Hf₂S₃ [P2₁/m] was studied in ML-DFT (r2SCAN), where its modulus of rigidity (G) equals 47.5 GPa. ScTiSn [P4̄2m] was studied in ML-DFT (r2SCAN) (remark: without LO-TO splitting), where its maximum zone-center phonon frequency (no LO-TO splitting) equals 255 cm^-1. VAlO₄ [I4̄] was studied in ML-DFT (r2SCAN), where its effective mass of electrons equals 3.5 m₀. Within ML-r2SCAN+rVV10, the (101) surface of HgZn3Te4 [I-42m] is found to have an ionization energy of 5.36 eV. Ti₁₅Co₃Te₃WSe₃₈ [R3̄m] was studied in ML-r2SCANh, where its predicted band gap equals 0.00 eV. Within ML-DFT (r2SCAN), Mo₃Re₂B₂(101) surface [Cmmm] is found to have a work function Φ of 4.85 eV. Li on Zn's site in ZnMo2O7 [P21] was studied in ML-r2SCAN with HSE06 band edges (remark: further charges may be stable), where its (0/−) acceptor level above the valence band equals 1.38 eV. Within ML-r2SCAN+rVV10, CsNaBeS₂ [C2/c] is found to have an effective mass of electrons of 0.50 m₀. Within ML-r2SCAN+rVV10 with HSE06 band edges, the BeS (110)/WS₂ (0001) heterojunction is found to have a VBM of BeS relative to WS₂ of -1.71 eV. the junction between AlₓGa₁₋ₓN (x = 0.8125) and InₓAl₁₋ₓN (x = 0.25) grown on In₀.₁₂₅Al₀.₈₇₅N(0001) was studied in ML-HSE06 + SOC (remark: this method failed a lab check), where its CBM of In₀.₂₅Al₀.₇₅N relative to Al₀.₈₁₂₅Ga₀.₁₈₇₅N equals -1.01 eV. Within ML-r2SCAN+D4, the (11-21) surface of KCaBiF6 [P-6] is found to have an ionization energy of 7.28 eV. Within ML-r2SCAN with HSE06's shift, amorphous As18Ti71Se11 (remark: a learned potential made the glass; this method failed a lab check) is found to have a predicted Tauc optical gap of 2.93 eV. Within ML-DFT (r2SCAN), a neutral Al monovacancy in Mg₃Al₃C [Fd3̄m] (Al-rich) is found to have an E_form of 0.77 eV. Within ML-RPBE, MgNiSe₂(112) surface [P4̄m2] is found to have an adsorption energy of atomic hydrogen at the GGA-RPBE level of 0.36 eV. Zr6Rh4N3O3 [P4/mbm] was studied in ML-DFT (r2SCAN), where its modulus of rigidity (G) equals 103 GPa. Within ML-r2SCAN+rVV10, Sr3SbBr3 [I4132] is found to have a valence-band hole effective mass of 2.06 m₀. A neutral Nb monovacancy in NbIrSi [Pnma] (Nb-rich) was studied in ML-DFT (r2SCAN), where its E_form equals 3.29 eV. Within ML-DFT (r2SCAN), BaSr₂IF₅(102) surface [P4/nmm] is found to have an ionization energy of 5.21 eV. the ML MoSe₂/PdTe₂ interface was studied in ML-r2SCAN+rVV10, where its unrelaxed work of separation W_sep equals 0.29 J m-2. amorphous Si53Ba38Nb9 oxide was studied in ML-r2SCAN+rVV10 (remark: a learned potential made the glass), where its elastic modulus (E) equals 53 GPa. Li at the Zn position in Zn(N₃)₂ [P2₁/c] was studied in an ML model of the study of a defect (r2SCAN+rVV10, against HSE06's band edges) (remark: further charges may be stable), where its ΔHf of the defect at EF = E_VBM + Eg/2 in its most favorable growth limit equals 0.04 eV. Within ML-DFT (r2SCAN), V₅Fe₄Co(001) surface [P4/mmm] is found to have a work function Φ of 4.01 eV. An isolated Cu solute atom in W was studied in ML-DFT (r2SCAN), where its solution energy E_sol (elemental solute reference) equals 1.63 eV. Gd at the Ag position in AgGaO₂ [R3̄m] was studied in ML-hybrid DFT (HSE06) (remark: further charges may be stable; 4f levels left out), where its (+/0) donor level above the valence band equals 1.99 eV. Within ML-r2SCAN+rVV10 with HSE06 band edges, the SrO (100)/KN₃ (001) heterojunction is found to have a VBM of SrO relative to KN₃ of 1.62 eV. Within ML-HSE06 + SOC, the junction between CdSe and In₀.₈₇₅Al₀.₁₂₅As₀.₁₈₇₅P₀.₈₁₂₅ grown on InP(001) (remark: this method failed a lab check) is found to have a CBM of In₀.₈₇₅Al₀.₁₂₅As₀.₁₈₇₅P₀.₈₁₂₅ relative to CdSe of 0.43 eV. ordered Ba₀.₅Ca₀.₅BiO₃ [P2₁] was studied in ML-DFT (r2SCAN) (remark: without LO-TO splitting), where its maximum zone-center phonon frequency (no LO-TO splitting) equals 572 cm^-1. Hf₃Si [P4₂/n] was studied in ML-DFT (r2SCAN) (remark: without LO-TO splitting), where its maximum zone-center phonon frequency (no LO-TO splitting) equals 345 cm^-1. CoB₄(201̄) surface [Pm] was studied in ML-r2SCAN+rVV10, where its surface energy σ equals 2.16 J m-2. Within ML-DFT (r2SCAN), the (100) surface of CoPtGa2 [P4/mmm] is found to have a work function Φ of 4.53 eV. Within ML-DFT (r2SCAN), Sc₃Ti₃Se₁₅S₄ [Cmmm] is found to have a formation energy per atom of -1.11 eV per atom. K₄AgSiWO₃F₉ [R3m] was studied in ML-DFT (r2SCAN), where its predicted band gap equals 3.17 eV.